# Properties predicted by machine learning for possibly hypothetical materials

1. orthorhombic NH$_4$LiBeF$_4$ (Pna2$_1$): ML-r2SCAN shifted to the HSE06 gap refractive index at 589 nm 1.36
2. tetragonal ordered Ba$_{0.25}$Sr$_{0.75}$TiO$_3$ (I4mm), Y$_\text{Ti}$ center: ML-r2SCAN, against HSE06's band edges defect's deepest level, from the nearer band edge 0.408 eV
3. monoclinic Pd$_8$TbSb$_2$ (C2/m): ML-r2SCAN meta-GGA interband ε2 (3 eV) 11.3
4. tetragonal ordered BaPt$_2$In$_{0.5}$Ga$_{1.5}$ (P-4m2): ML-r2SCAN meta-GGA bulk over shear modulus 5.50
5. Rb2KScI6 (Fm-3m): ML-r2SCAN+rVV10 shifted to the HSE06 gap refractive index at long wavelengths 1.85
6. TeOF2 (P21/c): ML-r2SCAN shifted to the HSE06 gap birefringence at 589 nm 0.100
7. monoclinic Ca$_5$N$_2$Se$_2$ (C2/m): ML-r2SCAN meta-GGA electron Frohlich coupling 1.31
8. orthorhombic Ir$_2$Mn (Cmcm): ML-r2SCAN meta-GGA Debye temperature of the mean phonon frequency 307 K